Estimated by a model fitted to DFT

NbGa$_3$(001)/YTaO$_4$(001) interface | ML-estimated r2SCAN+rVV10 (remark: this method failed a lab check: work of separation) | work of separation: 1.63 J/m²
TiAl(101) on B-ended Ta2B(001) (CuAl2 structure) | ML-estimated r2SCAN+rVV10 (remark: this method has passed no lab check, and failed one on pairs that react) | work of separation: 4.39 J/m²
TmAu(110)/NaYS$_2$(10$\bar{1}$1) interface | ML-estimated r2SCAN+rVV10 (remark: this method failed a lab check: work of separation) | work of separation: 1.04 J/m²
YRh$_2$(110)/VH$_2$(110) interface | ML-estimated r2SCAN+rVV10 | work of separation: 3.49 J/m²
CoGe(001)/Li$_3$N(10$\bar{1}$0) interface | ML-estimated r2SCAN+rVV10 (remark: this method failed a lab check: work of separation) | work of separation: 2.01 J/m²
NbRh$_3$(100)/CaZnF$_4$(001) interface | ML-estimated r2SCAN+rVV10 (remark: this method failed a lab check: work of separation) | work of separation: 1.76 J/m²
HoRh(110)/YOF(01$\bar{1}$2) interface | ML-estimated r2SCAN+rVV10 (remark: this method failed a lab check: work of separation) | work of separation: 1.14 J/m²
Fe$_2$B(101)/LiF(100) interface | ML-estimated r2SCAN+rVV10 (remark: this method failed a lab check: work of separation) | work of separation: 0.38 J/m²
PtAl(111)/Au(100) interface | ML-estimated r2SCAN+rVV10 | work of separation: 2.87 J/m²
Cu$_3$Au(110)/TiAl$_3$(001) interface | ML-estimated r2SCAN+rVV10 | work of separation: 3.57 J/m²
Mo$_2$GaC(0001)/LaSF(101) interface | ML-estimated r2SCAN+rVV10 (remark: this method failed a lab check: work of separation) | work of separation: 2.03 J/m²
Ti$_5$Al$_2$C$_3$(0001)/MgAu(111) interface | ML-estimated r2SCAN+rVV10 | work of separation: 3.11 J/m²
Zr$_5$Si$_3$(10$\bar{1}$0)/Nb$_3$B$_4$(001) interface | ML-estimated r2SCAN+rVV10 | work of separation: 4.24 J/m²
LiI(110)/Ca$_2$PI(10$\bar{1}$4) interface | ML-estimated r2SCAN+rVV10 | work of separation: 0.44 J/m²
Ti$_5$Se$_4$(110)/MgTe$_2$(100) interface | ML-estimated r2SCAN+rVV10 (remark: this method failed a lab check: work of separation) | work of separation: 0.47 J/m²
Pt$_3$Ge$_2$(001)/BiCuS$_2$(001) interface | ML-estimated r2SCAN+rVV10 (remark: this method failed a lab check: work of separation) | work of separation: 0.82 J/m²
Zr$_5$Si$_3$(10$\bar{1}$0)/InF$_3$(01$\bar{1}$2) interface | ML-estimated r2SCAN+rVV10 (remark: this method failed a lab check: work of separation) | work of separation: 3.6 J/m²
P6/mmm BaAg5(10-10) on P6/mmm ZrB2(10-11) | ML-estimated r2SCAN+rVV10 | work of separation: 1.92 J/m²
Zr(10$\bar{1}$0)/FeSn(10$\bar{1}$0) interface | ML-estimated r2SCAN+rVV10 | work of separation: 3.22 J/m²
PbZrO$_3$(011)/Bi$_2$O$_2$Te(112) interface | ML-estimated r2SCAN+rVV10 | work of separation: 0.69 J/m²
Li$_2$AgSb(110)/AlAs(110) interface | ML-estimated r2SCAN+rVV10 | work of separation: 0.75 J/m²
Nb$_3$Al$_2$C(110)/ScPt(110) interface | ML-estimated r2SCAN+rVV10 | work of separation: 3.17 J/m²
LaSb(100)/V(110) interface | ML-estimated r2SCAN+rVV10 | work of separation: 2.24 J/m²
Bi(0001)/CrB$_4$(101) interface | ML-estimated r2SCAN+rVV10 | work of separation: 1.06 J/m²